# Predictions of a model fitted to DFT for possibly hypothetical materials (not simulated directly)

Formula & Symmetry & Functional & Result \\
\hline
monoclinic InSbTe3 & P2/m & ML-r2SCAN+rVV10 & bare plasma frequency ωpl 1.20 eV \\
tetragonal Sc4ZrIn3 & P4/mmm & ML-DFT-r2SCAN & bare plasma frequency ωpl 2.72 eV \\
Sc2NbC2Se & P-3m1 & ML-DFT-r2SCAN & bare plasma frequency ωpl 3.26 eV \\
monoclinic Ca6Si2NS & P21/c & ML-r2SCAN+rVV10 & bare plasma frequency ωpl 1.62 eV \\
triclinic Nb2Ru5GaB2 & P1 & ML-DFT-r2SCAN & bare plasma frequency ωpl 2.39 eV \\
tetragonal ZrPd5Zn4 & P4/mmm & ML-DFT-r2SCAN & bare plasma frequency ωpl 5.32 eV \\
La4Au3Al2 & P-3m1 & ML-DFT-r2SCAN & bare plasma frequency ωpl 2.79 eV \\
TlHfO3 & Pnma & ML-r2SCAN+U & bare plasma frequency ωpl 2.20 eV \\
tetragonal PtPd6Ga & P4/mmm & ML-DFT-r2SCAN & bare plasma frequency ωpl 4.53 eV \\
tetragonal TeAs2P6Rh15 & I4/mmm & ML-r2SCAN, from the Fermi surface & average plasma frequency ωp 3.56 eV \\
monoclinic LaEuW2Au3 & Cm & ML-DFT-r2SCAN & bare plasma frequency ωpl 2.53 eV \\
monoclinic BaGaAsPd & P21/c & ML-DFT-r2SCAN & bare plasma frequency ωpl 2.06 eV \\